formula & space group & theory & birefringence in the long-wavelength limit \\
\hline
PaWSe2S2 & Pnma & ML-r²SCAN+rVV10 shifted to the HSE06 gap & 0.7 \\